Estimates, from a fitted model

# ML-estimated formation energy [eV/atom]; ML-estimated tensile modulus [gigapascals]
Te2As5 = -0.04 60
Pt2VSn = -0.47 119
RbAs2 = -0.43 21.2
CeTi (R-3m) = -0.04 46.9
Sb2S5 = -0.21 31.0
Na2ZrO3 = -2.88 134
Ga1.9Sn0.1S3 = -0.98 60
Rb3S = -0.86 6.3
Hg2Te6 = -0.08 37.4
NbAl1.6Pd0.4 = -0.57 246
HfIn2 = -0.27 119
Ti3Pt0.62Au0.38 = -0.55 191
Ni2CoGe = -0.24 130
NaZr = 0.13 27.1
Cu2Sn = -0.05 109
CoGe3 = -0.11 163
Sr3As0.98Sb0.02 = -0.76 31.3
Y6H6W2C5 = -0.58 151
PSCl = -0.50 19.1
ZnAgBrO = -0.99 31.1
FeBi25Se39 = -0.30 46.2
ReH = 0.08 336
Al7H5 (P2_1/c, No. 14) = 0.00 76
Ca5Fe6Si7 = -0.44 133